Surrogate-model predictions

When interstitial Co complexed with a Te dopant on an As site in GaAs is calculated with surrogate HSE06, the association energy for neutral defects (positive = bound) is -0.22 eV. We ran ML-HSE06 on interstitial Li complexed with a Ga dopant on an Al site in α-Al2O3 and found that its association energy for (Ga_{Al}–Li_{i})[+1] from Ga_{Al}[0] + Li_{i}[+1] (positive = bound) is 0.06 eV. When interstitial Ni complexed with a La dopant on a Hf site in o-HfO2 [Pca21, No. 29] is calculated with ML-HSE06, the association energy for (La_{Hf}–Ni_{i})[+2] from La_{Hf}[-1] + Ni_{i}[+3] (positive = bound) is 0.82 eV. We ran surrogate HSE06 on a Zr dopant on a Ge site complexed with a K dopant on a Ge site in quartz-type GeO2 (remark: shallow levels aren't counted) and found that its transition level ε(0/+1) measured down from the CBM is 3.89 eV. When diffusion of O-site C via O vacancies in ZrO2 [P21/c, No. 14] (monoclinic, doubly positive) is calculated with ML-r2SCAN, the migration barrier is 2.23 eV. When a substitutional Te dopant complexed with a substitutional Au dopant in Ge is calculated with estimated HSE06, the association energy for neutral defects (positive = bound) is 2.19 eV. We ran ML-estimated r2SCAN on diffusion of Be-site Fe via Be vacancies in BeO [P63mc, No. 186] (wurtzite, singly negative) and found that its migration barrier is 2.15 eV. We ran surrogate r2SCAN on Bi diffusing interstitially in Y3Al5O12 [Ia-3d, No. 230] (garnet, triply positive) and found that its migration barrier is 1.43 eV. When Cl on O's site next to Hf on In's site in bixbyite In2O3 [Ia-3] is calculated with surrogate HSE06, the association energy for Fermi energy at the conduction band edge (positive = bound) is -0.63 eV. When a N dopant on a Te site complexed with an As dopant on a Te site in CdTe is calculated with estimated HSE06, the association energy for (As_{Te}–N_{Te})[-2] from As_{Te}[-1] + N_{Te}[-1] (positive = bound) is -0.17 eV. When Br on O's site next to Li on Mg's site in MgO [Fm-3m] is calculated with ML-predicted HSE06, the association energy for (Br_{O}–Li_{Mg})[+2] from Br_{O}[+2] + Li_{Mg}[0] (positive = bound) is 1.54 eV. When a Ta dopant on a Zr site complexed with a La dopant on a Hf site in HfZrO4 [Pc, No. 7] (an ordered alloy) is calculated with surrogate HSE06 (remark: shallow levels aren't counted), the transition level ε(-2/-1) measured from the VBM is 5.2 eV. We ran surrogate HSE06 on interstitial Li next to interstitial Mn in beta-Ga2O3 [C2/m] (remark: shallow levels aren't counted) and found that its transition level ε(+2/+3) measured from the VBM is 2.23 eV. When interstitial C complexed with an Au dopant on a Ge site in zinc-blende SiGe (an ordered alloy) is calculated with ML-HSE06, the association energy for Fermi energy at the conduction band edge (positive = bound) is 0.91 eV. We ran ML-estimated HSE06 on a substitutional Y dopant complexed with a substitutional N dopant in Si (remark: shallow levels aren't counted) and found that its transition level ε(-1/0) measured down from the CBM is 0.12 eV. We ran ML-estimated r2SCAN on diffusion of O-site S via O vacancies in ZrSiO4 [I41/amd, No. 141] (zircon-type, net charge 0) and found that its migration barrier is 4.02 eV.